At the ML-r2SCAN meta-GGA level, V₃Co₂Pt₃ (space group #47) shows a cohesive energy with SOC of 5.21 eV atom⁻¹. At the ML-r2SCAN meta-GGA level, La₁₂Ru₆Bi (space group #204) shows a cohesive energy with SOC of 4.82 eV atom⁻¹. At the ML-r2SCAN meta-GGA level, CaY₂Mg₃Ir₂Pt (space group #38) shows a cohesive energy with SOC of 4.41 eV atom⁻¹. At the ML-r2SCAN meta-GGA level, Y₃CuZn₃ (space group #12) shows a cohesive energy with SOC of 3.28 eV atom⁻¹. According to ML-r2SCAN meta-GGA, TiRuPd (space group Cmcm) has a cohesive energy with SOC of 5.46 eV atom⁻¹. At the ML-r2SCAN meta-GGA level, Ca₄PbO₅ (space group #79) shows a cohesive energy with SOC of 5.21 eV atom⁻¹. At the ML-r2SCAN meta-GGA level, YAg₂Ni (space group #14) shows a cohesive energy with SOC of 3.87 eV atom⁻¹. According to ML-r2SCAN meta-GGA, Y₂H₂TeSe (space group #164) has a cohesive energy with SOC of 4.38 eV atom⁻¹. At the ML-r2SCAN+rVV10 level, Zr₉Sc₃Bi₄Sb₈ (space group #189) shows a cohesive energy with SOC of 4.73 eV atom⁻¹. According to ML-r2SCAN meta-GGA, Cs₃CdHg₂F₉ (space group #164) has a cohesive energy with SOC of 3.19 eV atom⁻¹. According to ML-r2SCAN meta-GGA, Zr6PdSn2 (space group P-62m) has a cohesive energy with SOC of 5.40 eV atom⁻¹. According to ML-r2SCAN meta-GGA, CoPtCu₂ (space group #119) has a cohesive energy with SOC of 4.48 eV atom⁻¹. At the ML-r2SCAN meta-GGA level, SiSnBiPt5Rh3 (space group Amm2) shows a cohesive energy with SOC of 4.97 eV atom⁻¹. At the ML-r2SCAN meta-GGA level, Ta₄NbMo₃ (space group #47) shows a cohesive energy with SOC of 6.86 eV atom⁻¹. According to ML-r2SCAN meta-GGA, Ba₈Te₃Ge₄₃ (space group #155) has a cohesive energy with SOC of 3.70 eV atom⁻¹. According to ML-r2SCAN meta-GGA, Mg₆Fe₂Au (space group #164) has a cohesive energy with SOC of 2.57 eV atom⁻¹.